Estimates for ideal, clean interfaces

BN(110) (zinc blende structure) covered by Na(110) by estimated r²SCAN+rVV10 (remark: this method failed its lab check) => interface separation energy 1.15 J m⁻²
hexagonal Ti₂GaN(101̄1)/tetragonal Hf₂Si(001) by estimated r²SCAN+rVV10 => work of separation per unit area 3.18 J m⁻²
tetragonal TiGa₃(001)/cubic ZnGa₂O₄(100) by estimated r²SCAN+rVV10 (remark: this method failed a lab check: work of separation) => work of separation per unit area 2.22 J m⁻²
cubic Ag(111)/cubic Th₃P₄(110) by estimated r²SCAN+rVV10 (remark: this method failed a lab check: work of separation) => work of separation per unit area 1.47 J m⁻²
hexagonal C(0001)/cubic ScAuSn(110) by estimated r²SCAN+rVV10 (remark: this method failed a lab check: work of separation) => work of separation per unit area 0.46 J m⁻²
Pd(111) on Mo-ended SrMoO3(001) (cubic perovskite structure) by estimated r²SCAN+rVV10 (remark: this method has passed no lab check, and failed one on pairs that react) => interface separation energy 2.34 J m⁻²
cubic TbMg(111)/hexagonal TaGe₂(101̄1) by estimated r²SCAN+rVV10 => work of separation per unit area 2.82 J m⁻²
monoclinic Ta₂Se₃(101̄)/cubic PdCu₃(100) by estimated r²SCAN+rVV10 => work of separation per unit area 1.36 J m⁻²
P4/mbm Nb3Si2(100) on Fm-3m PrH2(111) by estimated r²SCAN+rVV10 => work of separation per unit area 2.22 J m⁻²
cubic Au(111)/trigonal Ag₂F(011̄1) by estimated r²SCAN+rVV10 => work of separation per unit area 1.67 J m⁻²
B-terminated MoB₂(0001) (rhombohedral MoB₂ type) covered by Ga(010) by estimated r²SCAN+rVV10 (remark: this method has passed no lab check, and failed one on pairs that react) => interface separation energy 2.27 J m⁻²
cubic MgSe(100)/orthorhombic InS(100) by estimated r²SCAN+rVV10 => work of separation per unit area 0.53 J m⁻²
R-3m Pt3Te4(0001) on Pnma PtSi(100) by estimated r²SCAN+rVV10 => work of separation per unit area 1.1 J m⁻²
tetragonal SrNb₄O₆(001)/trigonal BaZnO₂(101̄2) by estimated r²SCAN+rVV10 (remark: this method failed a lab check: work of separation) => work of separation per unit area 1.5 J m⁻²
monoclinic Pd₇Se₂(001)/trigonal MgBr₂(0001) by estimated r²SCAN+rVV10 (remark: this method failed a lab check: work of separation) => work of separation per unit area 0.32 J m⁻²
P42/nmc Nb4O5(201) on Pnma SrZnO2(100) by estimated r²SCAN+rVV10 (remark: this method failed a lab check: work of separation) => work of separation per unit area 1.39 J m⁻²